A fitted model's guesses for possibly hypothetical materials (not calculations)

formula & theory & remark & result \\
\hline
Fm-3m LaH2(110) on Ia-3 Sc2O3(110) & ML-r²SCAN+rVV10 with HSE06 band edges & this method failed a lab check & n-type Schottky barrier 1.11 eV \\
amorphous W oxide & ML-DFT-r2SCAN & a learned potential made the glass & static relative permittivity εr 12.6 \\
amorphous Sn12Se88 & ML-r²SCAN+rVV10 & a learned potential made the glass & energy of formation -0.03 eV/atom \\
amorphous SiO₂/HfO₂ gate stack with 75% Zr–25% Ce oxide dipole layer & ML-DFT-r2SCAN & a learned potential made the glass; this method failed a lab check; the HfO2 is largely crystalline & ΔVT -0.294 V \\